ML estimates for materials that may not exist (not first-principles results).

Crystal  Symmetry  Method  Estimated band gap [eV]
ZnTaF6 (zinc tantalum fluoride)  C2/m  ML-r2SCAN  0.91
SnAg2Zn3Nb2Se4O19  Cmcm  ML-r2SCAN+rVV10  2.54
Rb3Ca2NpTe6 (rubidium calcium neptunium telluride)  C2/m  ML-r2SCAN+rVV10  0.30
Pd2PtB (palladium platinum boride)  P1  ML-r2SCAN  0.00